Machine-learning estimates, not calculations

We ran surrogate HSE06 on interstitial C next to interstitial Cr in zinc-blende GaAs in F-43m (remark: shallow levels aren't counted) and found that its position of the +2/+1 level above the VBM is 0.07 eV.